compound & space group & functional & vibrational free energy (50 K) [meV/atom] \\
\hline
RuSiO4 & P21 & ML-DFT (r2SCAN) & 90.2 \\